Estimates for ideal, clean interfaces

Task: estimate the ML-estimated r²SCAN+rVV10 result for R-3m LiPb(01-12) on P-6m2 MoP(0001).
Answer: work of separation 2.54 J/m²

Q: What does ML-estimated r²SCAN+rVV10 give for Pm-3m LuPd(100) on Pcca BiGaO3(001) (remark: this method failed a lab check: work of separation)?
A: The work of separation is 2.75 J/m².

Q: What does ML-estimated r²SCAN+rVV10 give for the cubic CdSe(100)/cubic LuNiSb(100) interface?
A: The work of separation is 1.82 J/m².

Q: What does ML-estimated r²SCAN+rVV10 give for the MgCu2-type ScNi2(111)/cubic GaAs(111)A interface (remark: this method failed a lab check: work of separation)?
A: The work of separation is 2.69 J/m².